formula; symmetry; system; functional; remark; result
YBO₃(100)/CuInSe₂(110) interface; -; -; ML-r2SCAN+rVV10; this method failed a lab check; ideal work of separation (W_sep) 0.96 J m⁻²
CsAs₂Se₃; Pnma, orthorhombic; point defect P_Se; ML-DFT-HSE06; further charges may be stable; ε(+/0) − E_v 0.70 eV